Surrogate-model predictions for known or invented materials.

Crystal  Method  Remark  Result
ZnxCd1−xSe (x = 0.3125)/InAs1−xPx (x = 0.625) heterojunction, coherently strained to (001)-oriented InP  ML-HSE06 with spin–orbit coupling  this method failed a lab check  ΔEc (InAs0.375P0.625 relative to Zn0.3125Cd0.6875Se) -0.02 eV
MgxZn1−xO (x = 0.125)/GaN heterojunction, coherently strained to (0001)-oriented Al0.75Ga0.25N  ML-HSE06 with spin–orbit coupling  this method failed a lab check  ΔEc (GaN relative to Mg0.125Zn0.875O) 0.22 eV
In0.25Ga0.75As0.125Sb0.875/AlxGa1−xSb (x = 0.0625) heterojunction, coherently strained to (001)-oriented InAs  ML-HSE06 with spin–orbit coupling  this method failed a lab check  ΔEc (Al0.0625Ga0.9375Sb relative to In0.25Ga0.75As0.125Sb0.875) 0.27 eV
GaSb/Al0.9375Ga0.0625As0.5625Sb0.4375 heterojunction, coherently strained to (001)-oriented InAs  ML-HSE06 with spin–orbit coupling  this method failed a lab check  ΔEc (Al0.9375Ga0.0625As0.5625Sb0.4375 relative to GaSb) 0.05 eV
GaP1−xSbx (x = 0.9375)/In0.5Al0.25Ga0.25As heterojunction, coherently strained to (001)-oriented InAs0.8125Sb0.1875  ML-HSE06 with spin–orbit coupling  this method failed a lab check  ΔEc (In0.5Al0.25Ga0.25As relative to GaP0.0625Sb0.9375) -0.47 eV
AlAs1−xSbx (x = 0.75)/Al0.75Ga0.25As0.4375Sb0.5625 heterojunction, coherently strained to (001)-oriented In0.6875Ga0.3125P  ML-HSE06 with spin–orbit coupling  this method failed a lab check  ΔEc (Al0.75Ga0.25As0.4375Sb0.5625 relative to AlAs0.25Sb0.75) 0.14 eV
In0.5625Al0.1875Ga0.25As/InxAl1−xAs (x = 0.75) heterojunction, coherently strained to (001)-oriented InP  ML-HSE06 with spin–orbit coupling  this method failed a lab check  ΔEc (In0.75Al0.25As relative to In0.5625Al0.1875Ga0.25As) 0.02 eV
Ge/Al0.5Ga0.5As0.75Sb0.25 heterojunction, coherently strained to (001)-oriented Si0.75Ge0.25  ML-HSE06 with spin–orbit coupling  this method failed a lab check  ΔEc (Al0.5Ga0.5As0.75Sb0.25 relative to Ge) -0.02 eV
GaSb/InxAl1−xP (x = 0.875) heterojunction, coherently strained to (001)-oriented GaSb  ML-HSE06 with spin–orbit coupling  this method failed a lab check  ΔEc (In0.875Al0.125P relative to GaSb) -0.31 eV
In0.3125Ga0.6875As/In0.5625Al0.4375As0.9375P0.0625 on InP(001)  ML-HSE06 with spin–orbit coupling  this method failed a lab check  ΔEc (In0.5625Al0.4375As0.9375P0.0625 relative to In0.3125Ga0.6875As) 0.43 eV
In0.5Al0.375Ga0.125As/InAs1−xPx (x = 0.5625) heterojunction, coherently strained to (001)-oriented InP  ML-HSE06 with spin–orbit coupling  this method failed a lab check  ΔEc (InAs0.4375P0.5625 relative to In0.5Al0.375Ga0.125As) -0.27 eV
Si/Hg0.0625Zn0.9375S0.0625Se0.9375 heterojunction, coherently strained to (110)-oriented GaSb  ML-HSE06 with spin–orbit coupling  this method failed a lab check  ΔEc (Hg0.0625Zn0.9375S0.0625Se0.9375 relative to Si) 0.31 eV